* two-layer SP: ML-r2SCAN+rVV10 (remark: this method failed a lab check) separation work 0.247 J m⁻²
* Pt2 Si2 Zr1 (P3̄m1), (101̄3) facet: ML-r2SCAN workfunction 4.50 eV
* P6H14N8O4 (P21/c): ML-r2SCAN+rVV10 predicted energy band gap 5.40 eV
* ErBi/InAlAs₂(001): ML-r2SCAN interface energy -0.08 J m⁻²
* amorphous Si73La18Y9 oxynitride with 31% N: ML-r2SCAN (remark: a learned potential made the glass) per-atom formation energy -2.51 eV atom⁻¹
* BaO-terminated cubic perovskite-type BaSnO₃(001)/Pb(111) interface: ML-r2SCAN+rVV10 with HSE06 band edges barrier height ΦBn -0.13 eV
* ML HfSe₂ in contact with Zr(0001): ML-r2SCAN+rVV10 with HSE06 band edges (remark: this method failed a lab check) barrier height ΦBn 0.23 eV
* amorphous Hf₀.₆₂Zr₀.₂₂Ti₀.₁₆O₂: ML-r2SCAN+rVV10 (remark: a learned potential made the glass) modulus of elasticity 144 GPa